AlGaAs2 with an a-Pr0.7Ga0.3O1.5 overlayer by ML-r2SCAN with hybrid band edges (remark: a learned potential made the glass; this method failed a lab check; 4f levels left out) -> electron barrier 0.97 eV
1L-WS2 with an a-Ti0.8Nb0.2O2.1 overlayer by ML-r2SCAN with hybrid band edges (remark: a learned potential made the glass; this method failed a lab check) -> electron barrier -0.01 eV
1L-WS2 with an a-B0.7Hf0.3ON0.43 overlayer by ML-r2SCAN with hybrid band edges (remark: a learned potential made the glass; this method failed a lab check) -> electron barrier 2.08 eV
1L-MoTe2 with an a-Ti0.9Al0.1O1.95 overlayer by ML-r2SCAN with hybrid band edges (remark: a learned potential made the glass; this method failed a lab check) -> electron barrier -0.09 eV
amorphous Dy0.8Hf0.2O1.6 on GaN by ML-r2SCAN with hybrid band edges (remark: a learned potential made the glass; this method failed a lab check; 4f levels left out) -> electron barrier 1.44 eV
InP with an a-Ta0.9Be0.1O1.71N0.43 overlayer by ML-r2SCAN with hybrid band edges (remark: a learned potential made the glass; this method failed a lab check) -> electron barrier 1.50 eV
amorphous Al0.7Ba0.3O1.35 on GaN by ML-r2SCAN with hybrid band edges (remark: a learned potential made the glass; this method failed a lab check) -> electron barrier 2.19 eV
amorphous Si0.7Tm0.3O1.35N0.34 on GaN by ML-r2SCAN with hybrid band edges (remark: a learned potential made the glass; this method failed a lab check; 4f levels left out) -> electron barrier 2.90 eV
GaN with an a-Zr0.6Er0.4O1.8 overlayer by ML-r2SCAN with hybrid band edges (remark: a learned potential made the glass; this method failed a lab check; 4f levels left out) -> electron barrier 1.45 eV
GaN with an a-Ti0.7P0.3O2.15 overlayer by ML-r2SCAN with hybrid band edges (remark: a learned potential made the glass; this method failed a lab check) -> electron barrier 1.18 eV
amorphous Ta0.7Si0.3O0.95In0.24 on GaN by ML-r2SCAN with hybrid band edges (remark: a learned potential made the glass; this method failed a lab check) -> electron barrier 0.87 eV
amorphous Be0.5Hf0.5O1.09N0.27 on InP by ML-r2SCAN with hybrid band edges (remark: a learned potential made the glass; this method failed a lab check) -> electron barrier 2.57 eV
GaN with an a-As0.9Mg0.1O2.35 overlayer by ML-r2SCAN with hybrid band edges (remark: a learned potential made the glass; this method failed a lab check) -> electron barrier 1.33 eV
InGaAs2 with an a-Hf0.8Al0.2Te1.16N0.5 overlayer by ML-r2SCAN with hybrid band edges (remark: a learned potential made the glass; this method failed a lab check) -> electron barrier 1.75 eV
4H-SiC with an a-Al0.9Y0.1O1.09N0.27 overlayer by ML-r2SCAN with hybrid band edges (remark: a learned potential made the glass; this method failed a lab check) -> electron barrier 0.68 eV
Ge with an a-P0.9Mg0.1O1.43N0.61 overlayer by ML-r2SCAN with hybrid band edges (remark: a learned potential made the glass; this method failed a lab check) -> electron barrier 4.34 eV
Si with an a-La2Zn2O5 overlayer by ML-r2SCAN with hybrid band edges (remark: a learned potential made the glass; this method failed a lab check) -> electron barrier 0.87 eV
amorphous Si0.7Ca0.3O1.7 on SiGe3 by ML-r2SCAN with hybrid band edges (remark: a learned potential made the glass; this method failed a lab check) -> electron barrier 3.34 eV
SiGe with an a-Hf0.9Al0.1O1.19N0.51 overlayer by ML-r2SCAN with hybrid band edges (remark: a learned potential made the glass; this method failed a lab check) -> electron barrier 1.46 eV
AlGaAs2 with an a-Hf0.6Si0.4O1.22N0.52 overlayer by ML-r2SCAN with hybrid band edges (remark: a learned potential made the glass; this method failed a lab check) -> electron barrier 1.22 eV
SiGe3 with an a-Si0.8Ga0.2O1.9 overlayer by ML-r2SCAN with hybrid band edges (remark: a learned potential made the glass; this method failed a lab check) -> electron barrier 3.00 eV
GaN with an a-Zr0.9La0.1O1.42N0.35 overlayer by ML-r2SCAN with hybrid band edges (remark: a learned potential made the glass; this method failed a lab check) -> electron barrier 0.95 eV
amorphous Ti0.9Nd0.1O1.95 on 4H-SiC by ML-r2SCAN with hybrid band edges (remark: a learned potential made the glass; this method failed a lab check; 4f levels left out) -> electron barrier -0.41 eV
Si3Ge with an a-V0.8Lu0.2O2.3 overlayer by ML-r2SCAN with hybrid band edges (remark: a learned potential made the glass; this method failed a lab check) -> electron barrier 0.46 eV
Ge with an a-Ge0.9B0.1O0.78N0.78 overlayer by ML-r2SCAN with hybrid band edges (remark: a learned potential made the glass; this method failed a lab check) -> electron barrier 1.26 eV
SiGe3 with an a-Be2In2O5 overlayer by ML-r2SCAN with hybrid band edges (remark: a learned potential made the glass; this method failed a lab check) -> electron barrier 0.06 eV
GaN with an a-Sc0.6Mg0.4O1.3 overlayer by ML-r2SCAN with hybrid band edges (remark: a learned potential made the glass; this method failed a lab check) -> electron barrier 1.60 eV
GaN with an a-Hf0.6La0.4O1.8 overlayer by ML-r2SCAN with hybrid band edges (remark: a learned potential made the glass; this method failed a lab check) -> electron barrier 1.85 eV
amorphous Ho0.9Mg0.1O1.45 on GaN by ML-r2SCAN with hybrid band edges (remark: a learned potential made the glass; this method failed a lab check; 4f levels left out) -> electron barrier 1.27 eV
Si with an a-Sr0.8Ta0.2O1.11N0.12 overlayer by ML-r2SCAN with hybrid band edges (remark: a learned potential made the glass; this method failed a lab check) -> electron barrier 1.02 eV
amorphous Zr0.6Tm0.4O1.8 on GaAs by ML-r2SCAN with hybrid band edges (remark: a learned potential made the glass; this method failed a lab check; 4f levels left out) -> electron barrier 1.79 eV
InP with an a-Ge0.9Ti0.1O2 overlayer by ML-r2SCAN with hybrid band edges (remark: a learned potential made the glass; this method failed a lab check) -> electron barrier 1.73 eV